Estimates, from a fitted model

Columns: ML-estimated stiffness coefficient C11 [GPa]; ML-estimated Debye temperature [K]; ML-estimated bulk modulus K [GPa]; ML-estimated thermal conductivity [W/(m K)]; ML-estimated melting temperature T_m [K]
CuPrIn | 106 240 68 11.3 1223
Zn0.74Fe0.18Mg0.072Ni0.008Al2O4 | 289 750 212 7.6 2023
CoCl3 | 43.8 228 23.1 1.89 515
Ta0.01Cu0.99 | 169 337 142 277 1333
Ti0.7Si0.3F4 | 43.6 338 20.0 1.95 501
Li11Fe3B12O28 | 122 607 77 4.53 1105
Ba2HoTaO6 | 293 427 156 3.25 2908
K4PbBr6 | 26.1 141 13.3 0.50 787
CoI3Rb | 23.8 113 14.1 0.67 749
Fm-3m Na0.7Ag0.3Br | 41.6 188 24.2 0.81 771
CeCoGa5 | 180 343 97 26.9 1338
Pm-3m BiPd3 | 176 202 138 18.5 1279
Pb3MnNb2O9 | 158 326 108 1.26 1530
Sn(WO4)2 | 126 311 71 4.47 1530
Se0.27Te0.73 | 31.3 153 19.5 1.41 665
Li0.98Cu0.02Br | 39.5 258 26.2 1.45 798
Al12CeFe4 | 219 493 115 4.35 1448
Te0.85O0.15 | 34.1 151 20.7 1.24 658
Hf0.7Y0.3O1.909 | 327 466 174 2.99 2693
Tm2P | 145 274 82 11.2 2140
CdC3Cl5 | 16.2 166 11.5 1.33 463
AgH | 83 233 55 3.47 696
NaTl2SbCl6 | 27.6 146 18.5 0.324 612
Ti0.96Zr0.04 | 160 389 104 17.9 1783
Fm-3m Rb2AgSbBr6 | 39.4 142 22.6 0.413 759
Fe0.12Ni0.88 | 251 458 187 112 1664
HoCu2B2Si | 284 454 146 20.8 1633